Estimates from a network trained on simulations for possibly hypothetical materials (not first-principles results):

formula; symmetry; method; result
W2Nb; Fmmm; ML-DFT-r2SCAN; cohesive energy including spin-orbit coupling 7.23 eV per atom
Y15Si12Sn15Pt4; Pm; ML-DFT-r2SCAN; plasma frequency along the direction where it is lowest 1.51 eV